ML estimates for real and hypothetical materials (not calculations):

Calculations on Cs2KLuI6 (Fm-3m) with ML-hybrid DFT (HSE06) yield an estimated band gap of 4.6 eV.

With ML-hybrid DFT (HSE06), we obtain for Sc7Ir9O24 (R3) an estimated band gap of 3.0 eV.